Neural-network predictions for possibly hypothetical materials (not simulated directly):

When S_i migration in CsErS2 (cesium erbium sulfide) in P6_3/mmc (path: the easiest) is calculated with ML-HSE06 on a learned potential's paths, the migration barrier is 0.40 eV.